Estimates for ideal, clean interfaces

[surrogate r2SCAN+rVV10] P-6m2 MoP(10-10) on Pnma SrCaGe(001) (remark: this method failed a lab check: work of separation): W_sep = 1.74 J/m^2
[surrogate r2SCAN+rVV10] I4/mmm In(101) on P63/mmc MoSe2(0001) (remark: this method failed a lab check: work of separation): W_sep = 0.44 J/m^2
[surrogate r2SCAN+rVV10] YNi2(100)/VRh3(100): W_sep = 4 J/m^2
[surrogate r2SCAN+rVV10] RuP2(010)/Sm2O2S(01-11): W_sep = 0.83 J/m^2
[surrogate r2SCAN+rVV10] Ca(110)/Fe3Si(110): W_sep = 1.92 J/m^2
[surrogate r2SCAN+rVV10] hexagonal Co(10-10)/CaGa2As2(10-14) (remark: this method failed a lab check: work of separation): W_sep = 2.3 J/m^2
[surrogate r2SCAN+rVV10] Im-3m Ta(111) on Pm-3m Ni3Si(111): W_sep = 4.64 J/m^2
[surrogate r2SCAN+rVV10] YIr2(111)/PrBr3(10-10) (remark: this method failed a lab check: work of separation): W_sep = 1.01 J/m^2
[surrogate r2SCAN+rVV10] Ta2C(10-10)/OsAl2(101) (remark: this method failed a lab check: work of separation): W_sep = 4.5 J/m^2
[surrogate r2SCAN+rVV10] KHgF3(100)/CsCuO(100): W_sep = 1.27 J/m^2
[surrogate r2SCAN+rVV10] Al(100)/Cu3AsS4(110) (remark: this method failed a lab check: work of separation): W_sep = 1.36 J/m^2
[surrogate r2SCAN+rVV10] I-43d Bi4Si3O12(100) on Cmcm CsCuO(100): W_sep = 0.73 J/m^2